At the ML-rev-vdW-DF2 level, Lu3Ti2B2N2 in P6/mmm shows an estimated band gap of 0.0 eV.
At the ML-DFT-r2SCAN level, MgTi(PO4)2(110) in Pmc21 shows an Ead of H using r²SCAN of -0.1 eV.
According to ML-r2SCAN+rVV10, Be3AlPON4 in Pmm2 has a shear modulus of 184 GPa.
At the ML-HSE06 + SOC level, the interface of AlAs1−xPx (x = 0.6875) with InxGa1−xAs (x = 0.4375) (substrate: In0.5Ga0.5As(001)) (remark: this method failed a lab check) shows a valence band lineup (AlAs0.3125P0.6875 measured from In0.4375Ga0.5625As) of -0.6 eV.